Task: estimate the ML-HSE result for Te$_{Sb}$ in half-Heusler NiYSb (remark: further charges may be stable).
Answer: (+/0) thermodynamic transition level above the valence band edge 0.38 eV

Task: estimate the ML-r²SCAN+rVV10 with HSE06 band edges result for H$_{i}$ in TiZrTh$_4$Se$_6$S$_6$ in P2$_1$/c, No. 14 (remark: further charges may be stable).
Answer: (+/0) thermodynamic transition level above the valence band edge 1.24 eV

Task: estimate the ML-r²SCAN+rVV10 with HSE06 band edges result for Pm$_{Mg}$ in CdHgMg$_2$Se$_4$ in I-42m, No. 121 (remark: further charges may be stable; 4f levels left out).
Answer: (+/0) thermodynamic transition level above the valence band edge 1.95 eV

Task: estimate the ML-HSE result for Cr$_{Li}$ in YLi$_3$S$_3$ in R-3, No. 148 (remark: further charges may be stable).
Answer: (+/0) thermodynamic transition level above the valence band edge 2.44 eV